Machine-learning estimates, not calculations

| Crystal | Space group | System | Method | Remark | Result |
|---|---|---|---|---|---|
| 4H-silicon carbide | P63mc | nearest-neighbor Sc_Si–Cr_i pair | ML-HSE | shallow levels aren't counted | (+/0) defect level above the top of the valence band 1.58 eV |
| monoclinic hafnium oxide | - | nearest-neighbor F_O–Cr_i pair | estimated HSE | - | pairing energy (> 0 is attractive) for neutral defects 1.18 eV |